Approximate values from a learned model for known or invented materials (not calculations):

At the ML-r2SCAN meta-GGA level, a-SiO₂/a-HfO₂ (oxide layer: 75% Ho + 25% Sc) (remark: a learned potential made the glass; this method failed a lab check; the HfO2 is largely crystalline) shows a threshold shift of -0.303 V.
According to ML-r2SCAN with HSE06 band edges, a P vacancy (V_P) in YPO₄ [No. 63] (in the growth environment that most promotes this defect) (remark: further charges may be stable) has a formation energy with Fermi level in mid gap of 5.00 eV.
According to ML-r2SCAN meta-GGA, Ti2VBe [Fm-3m] has an energy of formation of -0.02 eV/atom.
At the ML-r2SCAN+rVV10 level, melt-quenched amorphous B₂O₃-Bi₂O₃ (42 mol% Bi₂O₃, balance B₂O₃) (remark: a learned potential made the glass) shows a Young's modulus of 47.8 GPa.
According to ML-r2SCAN meta-GGA, Y₂NiGeTe₆ [No. 14] has an energy of formation of -0.84 eV/atom.
At the ML-r2SCAN meta-GGA level, AgScS2 [I41/amd] shows a shear modulus of 32.2 GPa.
At the ML-r2SCAN+U level, Ba₆La₂Fe₄O₁₅ [No. 9] shows a shear modulus of 41.5 GPa.
At the ML-r2SCAN meta-GGA level, Sr₂HgS₃ [No. 36] shows an electronic permittivity by r2SCAN of 5.04.